A fitted model's guesses for real and hypothetical materials:

At the ML-HSE06 + spin-orbit coupling level, In0.5Al0.375Ga0.125Sb0.125P0.875/GaAs0.8125P0.1875 on InP(001) (remark: this method failed a lab check) shows a CBM of the second layer relative to the first layer of -0.4 eV.
At the ML-HSE06 + spin-orbit coupling level, the InAs$_{0.625}$P$_{0.375}$/In$_{0.125}$Al$_{0.875}$As heterojunction, (001) orientation, at the in-plane lattice constant of GaAs (remark: this method failed a lab check) shows a CBM of the second layer relative to the first layer of 0.6 eV.
According to ML-HSE06 + spin-orbit coupling, In0.6875Al0.3125P/GaAs on GaAs(110) (remark: this method failed a lab check) has a CBM of the second layer relative to the first layer of -0.2 eV.
At the ML-HSE06 + spin-orbit coupling level, the In$_{0.5}$Al$_{0.1875}$Ga$_{0.3125}$As/ZnS$_{0.375}$Te$_{0.625}$ heterojunction, (001) orientation, at the in-plane lattice constant of GaAs (remark: this method failed a lab check) shows a CBM of the second layer relative to the first layer of 0.6 eV.
According to ML-HSE06 + spin-orbit coupling, the Hg$_{0.5625}$Cd$_{0.4375}$Se/Al$_{0.6875}$Ga$_{0.3125}$As$_{0.625}$Sb$_{0.375}$ heterojunction, (110) orientation, at the in-plane lattice constant of GaSb (remark: this method failed a lab check) has a CBM of the second layer relative to the first layer of 1.2 eV.
At the ML-HSE06 + spin-orbit coupling level, In0.8125Al0.1875As0.125P0.875/In0.5625Ga0.4375As on Al0.5Ga0.5P(001) (remark: this method failed a lab check) shows a CBM of the second layer relative to the first layer of -0.3 eV.
At the ML-HSE06 + spin-orbit coupling level, the In$_{0.5}$Al$_{0.1875}$Ga$_{0.3125}$As/Hg$_{0.6875}$Mg$_{0.3125}$S$_{0.25}$Se$_{0.75}$ heterojunction, (001) orientation, at the in-plane lattice constant of Zn$_{0.25}$Cd$_{0.75}$Se (remark: this method failed a lab check) shows a CBM of the second layer relative to the first layer of -0.5 eV.
According to ML-HSE06 + spin-orbit coupling, the In$_{0.5}$Ga$_{0.5}$As$_{0.9375}$Sb$_{0.0625}$/InAs$_{0.625}$P$_{0.375}$ heterojunction, (001) orientation, at the in-plane lattice constant of InP (remark: this method failed a lab check) has a CBM of the second layer relative to the first layer of 0.0 eV.